Estimates, from a fitted model

Columns: ML-estimated forbidden gap [electron volts]; ML-estimated static dielectric constant; ML-estimated highest phonon frequency [THz]; ML-estimated polycrystalline bulk modulus [gigapascals]
MoSe1.92S0.08 | 1.51 14 11.6 46.6
Pb$_{0.96}$Ba$_{0.04}$TiS$_{3}$ | 0.93 53 12.0 39.0
BiSe$_{0.94}$S$_{0.06}$I | 1.33 41 6.52 23.0
NaBi$_{3}$O$_{5}$ | 2.74 22 18.7 38.8
AsAg6S5Cl | 1.48 13 11.7 44.3
KYHgSe3 | 2.41 14 6.83 31.8
Na$_{0.8}$Cu$_{1.2}$PbO$_{2}$ | 1.87 14 18.2 41.4
BiBMoO6 | 2.99 23 38.6 67
Lu$_{0.53}$Er$_{0.47}$PO$_{4}$ (No. 141) | 8.34 8 32.6 159
C2/c HfSO5 | 6.15 10 38.5 94
BaAlInO$_{4}$ | 4.05 12 24.3 94
MgBiClO$_{2}$ | 3.69 14 19.2 49.4
Tl$_{2}$CuPb$_{0.92}$Sr$_{0.08}$N$_{6}$O$_{12}$ | 2.22 10 43.4 26.2
AgGaGeTe$_{4}$ | 0.85 14 7.02 29.3
La$_{2}$O$_{2.55}$H$_{0.45}$ (No. 167) | 4.17 25 21.9 108
AgHg$_{2}$GaTe$_{4}$ | 0.33 17 5.79 40.3